# Learned estimates of DFT results for possibly hypothetical materials (not calculations)

[ML-r²SCAN+rVV10] tetragonal PbTiO₃ (100) on hexagonal AlB₂ (101̄2) (remark: this method failed a lab check): W_sep = 1.9 J/m²